Estimates for ideal, clean interfaces

Fm-3m Ag(100) on P4/nmm LaSF(001) by surrogate r2SCAN+rVV10 (remark: this method failed a lab check: work of separation) → work of separation (WoS) 0.91 J m-2
CuAu3 (111) on top of LaRu2 (111) by surrogate r2SCAN+rVV10 → work of separation (WoS) 2.72 J m-2
P-6m2 LiPd(0001) on P-3m1 Ge2As2Te5(0001) by surrogate r2SCAN+rVV10 (remark: this method failed a lab check: work of separation) → work of separation (WoS) 2.15 J m-2
R-3m PtCoO2(0001) on P63mc InN(0001)A by surrogate r2SCAN+rVV10 (remark: this method failed a lab check: work of separation) → work of separation (WoS) 3.88 J m-2
HoHg (111) on top of hexagonal molybdenum ditelluride (0001) by surrogate r2SCAN+rVV10 (remark: this method failed a lab check: work of separation) → work of separation (WoS) 1.26 J m-2
BaNb4O6 (100) on top of LaAsTe (001) by surrogate r2SCAN+rVV10 (remark: this method failed a lab check: work of separation) → work of separation (WoS) 2.06 J m-2
aluminum (110) on top of Hf5Ge3 (10-10) by surrogate r2SCAN+rVV10 → work of separation (WoS) 3.33 J m-2
P63/mmc Lu(10-10) on Pm-3m TiIr3(110) by surrogate r2SCAN+rVV10 → work of separation (WoS) 5.32 J m-2
scandium diboride (11-20) on top of boron oxide (01-11) by surrogate r2SCAN+rVV10 (remark: this method failed a lab check: work of separation) → work of separation (WoS) 1.58 J m-2
interface between magnesium (0001) and divanadium carbide (111) (ζ-Fe2N type) by surrogate r2SCAN+rVV10 (remark: this method has passed no lab check, and failed one on pairs that react) → interfacial cleavage energy 2.38 J m-2
magnesium (10-10) on top of tin (110) by surrogate r2SCAN+rVV10 → work of separation (WoS) 1.3 J m-2
Pd3Sn (111) on top of Co2MnGa (100) by surrogate r2SCAN+rVV10 → work of separation (WoS) 3.69 J m-2
tantalum (110) on top of zinc gallate (100) by surrogate r2SCAN+rVV10 (remark: this method failed a lab check: work of separation) → work of separation (WoS) 3.7 J m-2
platinum (100) on top of hexagonal cobalt (10-10) by surrogate r2SCAN+rVV10 → work of separation (WoS) 4.44 J m-2
nickel (110) on top of SrCuAs (10-12) by surrogate r2SCAN+rVV10 (remark: this method failed a lab check: work of separation) → work of separation (WoS) 2.32 J m-2
vanadium (110) on top of iron (100) by surrogate r2SCAN+rVV10 → work of separation (WoS) 5.38 J m-2
manganese(II) fluoride (101) on top of AgScSe2 (10-12) by surrogate r2SCAN+rVV10 → work of separation (WoS) 0.76 J m-2
interface between lead (111) and germanium dioxide (110) (rutile structure) by surrogate r2SCAN+rVV10 (remark: this method failed a lab check: a work of adhesion's change between two substrates) → interfacial cleavage energy 0.72 J m-2
neodymium monotelluride (100) on top of LaRh (010) by surrogate r2SCAN+rVV10 → work of separation (WoS) 1 J m-2
disilicon dinitride oxide (100) on top of yttrium scandate (110) by surrogate r2SCAN+rVV10 → work of separation (WoS) 3 J m-2
ScNi2 (110) on top of YZn (110) by surrogate r2SCAN+rVV10 → work of separation (WoS) 3.3 J m-2
tantalum nitride (10-10) [P-62m] on top of YGe3 (021) by surrogate r2SCAN+rVV10 → work of separation (WoS) 2.65 J m-2
Bi4Se3 (0001) on top of hexagonal molybdenum ditelluride (0001) by surrogate r2SCAN+rVV10 (remark: this method failed a lab check: work of separation) → work of separation (WoS) 0.31 J m-2
PtTe (0001) on top of Ge2As2Te5 (0001) by surrogate r2SCAN+rVV10 (remark: this method failed a lab check: work of separation) → work of separation (WoS) 0.51 J m-2